{"compound": "Zr2Rh on top of Ga2AsSb (110)", "method": "ML-r2SCAN with HSE06 band edges", "remark": "this method failed a lab check", "electron barrier [eV]": 0.03}
{"compound": "S-Sb-Te-Se glass (30 at.% Sb, 13 at.% Te and 9 at.% Se, balance S)", "method": "an ML model of a learned potential", "density [g/cm³]": 4.37}